{"compound": "Pnnm OsP2(101) on P4/nmm ErSF(001)", "method": "ML-r2SCAN+rVV10 with HSE06 band edges", "remark": "4f levels left out", "hole barrier from OsP2 into ErSF [eV]": 1.68}
{"compound": "Sr2SnS4(100)/Dy2O2S(103) [I4/mmm], coincidence cell 2", "method": "ML-r2SCAN+rVV10 with HSE06 band edges", "remark": "4f levels left out", "hole barrier from Sr2SnS4 into Dy2O2S [eV]": -0.72}
{"compound": "SrTiO3–YScO3 heterointerface (substrate: YInO3(001))", "method": "an ML model of a dielectric-dependent hybrid+SOC", "remark": "this method failed a lab check", "hole barrier from SrTiO3 into YScO3 [eV]": 0.35}
{"compound": "SiGe (Ge content 96.875%)–GaAsP (P content 25%) heterointerface (substrate: InP(001))", "method": "ML-HSE06+SOC", "remark": "this method failed a lab check", "hole barrier from Si0.03125Ge0.96875 into GaAs0.75P0.25 [eV]": 0.52}
{"compound": "a-B0.8Al0.2O1.5 deposited on InGaAs2", "method": "ML-r2SCAN with hybrid band edges", "remark": "a learned potential made the glass; this method failed a lab check", "electron barrier from InGaAs2 into B0.8Al0.2O1.5 [eV]": 4.91}
{"compound": "Ti12ReRu3C8 (112) surface", "space_group": "#115", "method": "ML-RPBE", "*NH3 adsorption energy ΔE from RPBE [eV]": -1.13}
{"compound": "V(110)/TiO2-terminated SrTiO3(001) stack", "method": "ML-r2SCAN+rVV10 with HSE06 band edges", "electron barrier height [eV]": -0.01}
{"compound": "Ta2GaAl4Ge", "space_group": "Cmmm", "method": "ML-PBEsol", "elastic shear modulus [GPa]": 89}